Predictions of a model fitted to DFT for possibly hypothetical materials.

formula & theory & γ$_{int}$ [J/m2] \\
\hline
interface between BaSi and AlN(0001) & ML-r2SCAN & 1.73 \\